Every entry in this file is a machine-learned estimate of what the listed functional would return, not a calculated or measured result. Some random noise has been added.

For reference, the ML-r2SCAN meta-GGA interfacial work of separation (both surfaces relaxed, impurity retained by the one that binds it more strongly) for a layer of Nb(110) on a substrate of Ti-terminated Ti5Si3(0001) with B impurities at 1.0e15 cm⁻² sandwiched between them (remark: not checked against measurements) is 4.1 J m⁻².
Evaluating the minimum segregation energy (interface minus semiconductor interior, at the most favourable site) for the a-La2O3/Ge(001) interface with Zn at an interstitial site (remark: an idealized interface; a learned potential made the glass) with ML-r2SCAN meta-GGA gives -2.4 eV.
Within the ML-HSE06 hybrid DFT approximation, the pair stabilization energy (energy saved by combining two neutral defects into a neutral complex) for one vanadium atom in place of a host W atom in the first coordination shell of S on the Se sublattice in 1L-WSe2 takes the value 0.6 eV.
The work of separation (relaxed separated slabs minus the joined interface, per unit area, with the impurity on its preferred side) for the Re(0001)-on-baddeleyite-structured ZrO2(-111) interface carrying B at 13.5 atoms per nm² (remark: not checked against measurements), according to ML-r2SCAN meta-GGA, is about 1.19 J m⁻².
In the case of TiN(001) on CoSi(110) with 0.62 ML of N trapped beneath the film (remark: this method has passed no lab check, and failed one on pairs that react), the relaxed work of adhesion from ML-r2SCAN+rVV10 is about 0.61 J m⁻².
For the binding energy (positive if they attract) (between neutral defects) of the Co(Si)–Fe(i) complex in zinc-blende Si0.5Ge0.5 (F-43m, ordered arrangement of the alloy atoms), ML-HSE06 hybrid DFT yields 1.64 eV.
Property: binding energy (positive if they attract) (between neutral defects); system: the complex formed by an interstitial lithium atom and an interstitial tungsten atom in hexagonal La$_{2}$O$_{3}$; ML-HSE06 hybrid DFT value: 0.1 eV.
For a system consisting of As on a host lattice site where TaNi2 meets Si(111) (remark: an idealized interface), the ML-r2SCAN meta-GGA segregation energy per dopant atom is -0.6 eV.
Going by ML-HSE06 hybrid DFT, the total vacancy-dopant binding energy for the vacancy-centred TeB2V cluster in Si (remark: all defects neutral) should be 4.5 eV.
In the case of Pt(001) deposited over N at an areal density of 5.4 nm^-2 on TeO2(101) (remark: not checked against measurements), the relaxed interfacial work of separation from ML-r2SCAN meta-GGA is 0.1 J m⁻².
For the Eb (neutral defects, energy released on pairing) for a Mo–Se defect pair (Mo_Al–Se_N) in wurtzite AlN (P6_3mc, hexagonal), the ML-HSE06 hybrid DFT value is 0.9 eV.
For the Nb-Co pair (NbAl–CoAl) in zincblende AlAs (#216), ML-HSE06 hybrid DFT gives the association energy (positive if bound) for neutral defects as 1.1 eV.
For the solute segregation energy (energy with the dopant at its preferred interface site less that with it in the semiconductor) of an extra Ru atom between lattice sites at the interface that Si(110) forms with WN (remark: an idealized interface), ML-r2SCAN meta-GGA yields about -2.0 eV.
Going by ML-r2SCAN meta-GGA, the work of separation (relaxed separated slabs minus the joined interface, per unit area, with the impurity on its preferred side) for RuO2(110) coated with Ir(111), with F impurities at 7.7e14 cm⁻² at the boundary (remark: not checked against measurements) should be 1.06 J m⁻².
